Neural-network predictions:

ML-HSE06 predicts that Cs$_2$U$_3$RuO$_{12}$ (R$\bar{3}$m, #166) has an estimated smallest direct band-gap energy E$_g$,dir of 1.99 eV. ML-HSE06 gives Li$_8$As$_2$Te (I4$_1$md, #109) an estimated smallest direct band-gap energy E$_g$,dir of 2.48 eV. ML-HSE06 gives Mo$_3$H$_3$Cl$_2$Cu$_2$N$_3$ (P6$_3$mc, #186) an estimated smallest direct band-gap energy E$_g$,dir of 1.66 eV. ML-HSE06 predicts that Cs$_2$(OH)(SeH) (Pm, #6) has an estimated smallest direct band-gap energy E$_g$,dir of 3.63 eV. ML-r2SCAN+rVV10 predicts that C2H6O6Mg (P212121) has an estimated smallest direct band-gap energy E$_g$,dir of 5.61 eV. ML-r2SCAN+rVV10 gives Tl$_4$YbSi$_2$Te$_6$ (P$\bar{4}$, #81) an estimated smallest direct band-gap energy E$_g$,dir of 0.31 eV. ML-r2SCAN+rVV10 predicts that Cs2SbCl7 (Fm-3m) has an estimated smallest direct band-gap energy E$_g$,dir of 1.41 eV. ML-r2SCANh gives Ge$_2$Nb$_4$O$_{11}$Te (Pc, #7) an estimated smallest direct band-gap energy E$_g$,dir of 1.89 eV. ML-HSE06 gives LiIrF$_6$ (P3$_1$, #144) an estimated smallest direct band-gap energy E$_g$,dir of 2.10 eV. ML-HSE06 gives SrCd$_4$O$_5$ (I4/m, #87) an estimated smallest direct band-gap energy E$_g$,dir of 2.16 eV. ML-r2SCAN gives cadmium tin arsenide (I$\bar{4}$2d, #122) an estimated smallest direct band-gap energy E$_g$,dir of 0.09 eV. ML-r2SCAN predicts that NaBiNiWO$_6$ (P2$_1$, #4) has an estimated smallest direct band-gap energy E$_g$,dir of 2.66 eV. ML-HSE06 predicts that Be$_7$Cd$_{10}$Cu$_2$HgO$_{20}$ (Pmc2$_1$, #26) has an estimated smallest direct band-gap energy E$_g$,dir of 2.26 eV. ML-r2SCAN+rVV10 predicts that GaSiNSeF$_2$ (Cc, #9) has an estimated smallest direct band-gap energy E$_g$,dir of 3.26 eV. ML-HSE06 predicts that ordered K$_2$HfTe$_{0.8}$SeS$_{1.2}$ (R3, #146) has an estimated smallest direct band-gap energy E$_g$,dir of 1.95 eV. ML-r2SCAN+rVV10 gives Na2Ba2O3 (R-3m) an estimated smallest direct band-gap energy E$_g$,dir of 3.23 eV.